# Neural-network predictions for possibly hypothetical materials (not first-principles results)

We ran ML-DFT (r2SCAN) on RhW8 [No. 139] and found that its average elastic wave velocity vm is 3.23 km/s.
We ran ML-r2SCAN+rVV10 on Sr2MgSe3 [Cmc21] (at 300 K) and found that its frequency below which phonons contribute 90% of κL is 105 1/cm.
We ran ML-r2SCAN+rVV10 on hexagonal Nb2GaC(0001) covered by tetragonal TiH2(101) and found that its contact potential is -0.63 eV.
We ran ML-DFT (r2SCAN) on Na7TaO6 [No. 146] and found that its combined IR intensity of all vibrational modes is 6197 km/mol.